These calculated values have been blurred a little, so none is exact

Compound; Space group; System; Method; Remark; Result
4H-SiC; -; F on C's site next to a vacancy of Si; approximate HSE06; -; (-2/-3) level measured from the valence band maximum 2.81 eV
α-Al2O3; -; 1NN complex of the Al monovacancy with one Mg atom in place of a host Al atom; approximate HSE06; "Mg_Al–v_Al(+1) can rearrange into a lower defect; the host may rearrange around Mg_Al–v_Al(+1); Mg_Al–v_Al(0) can rearrange into a lower defect; Mg_Al–v_Al can rearrange into a lower defect"; thermodynamic charge transition level (+1/0) from the valence band 1.19 eV
molybdenite (MoS2); P63/mmc; substitutional F on the S sublattice paired with F at a S site; approximate HSE06; -; association energy for F_S(0) + F_S(+1) → F_S–F_S(+1) 0.3 eV
ferroelectric orthorhombic HfO2; -; scandium on the hafnium site paired with zirconium replacing a hafnium atom; approximate HSE06; -; transition level for 0/-1 relative to the VBM 0.98 eV